Sr7Fe4HgSb4O24 [P-1, #2]
functional: ML-GW (G₀W₀@r2SCAN)
estimated band gap: 2.81 eV

Li2CaF4 (101) surface [Imma, #74]
functional: ML-r2SCAN
ionization potential: 7.81 eV

NaGa4Al7O16 [P6_3/mmc, #194]
functional: ML-r2SCAN
static dielectric constant: 10.8

Ga4Zn (133) surface [Fmmm, #69]
functional: ML-BEEF-vdW, on RPBE's structures
adsorption energy of OH by BEEF-vdW: -0.08 eV

In0.125Ga0.875As0.625Sb0.375/In0.1875Al0.8125As0.9375Sb0.0625 grown on InP(001)
functional: ML-HSE06 with spin–orbit coupling
remark: this method failed a lab check
electron barrier from the first layer into the second: 0.48 eV

Na2TlUCl6 [R3, #146]
functional: ML-r2SCAN+U+rVV10 and PBEsol+U
static dielectric constant: 7.8

AlIr deposited on amorphous Al2O3
functional: ML-r2SCAN
remark: a learned potential made the glass; this method failed a lab check
effective work function: 4.17 eV

MgSiAs [P-3m1, #164]
functional: ML-HSE06
estimated band gap: 0.10 eV

Pt2Bi3 [R-3c, #167], Bi–Pt antisite pair, charge: 0
functional: ML-r2SCAN
energy to exchange two nearby atoms: 2.34 eV

glassy boron silicon zinc oxide (B0.63Si0.22Zn0.15O1.535)
functional: ML-r2SCAN+rVV10
remark: a learned potential made the glass
density: 2.38 g/cm³

AgKCN2 [Cm, #8]
functional: ML-r2SCAN
mean electron effective mass: 0.65 electron masses

Mn3AsP [I4/mcm, #140]
functional: ML-HSE06
estimated band gap: 0.19 eV

P63mc AlN(10-10) on P63/m Nb3S4(10-10)
functional: ML-r2SCAN+rVV10
remark: this method failed a lab check
work of separation: 1.58 J/m²

LaScO3/AgNbO3 grown on BiYO3(001)
functional: an ML model of a dielectric-dependent hybrid with spin–orbit coupling
remark: this method failed a lab check
electron barrier from the first layer into the second: -3.08 eV

MgCdS2 (100) surface [Pmn2_1, #31], from the bulk band edges
functional: ML-r2SCAN+rVV10
ionization potential: 6.55 eV

rutile-type IrO2(110) on a cubic InP(100) substrate, fit 2
functional: ML-r2SCAN+rVV10 with HSE06 band edges
remark: this method failed a lab check
electron barrier: 0.66 eV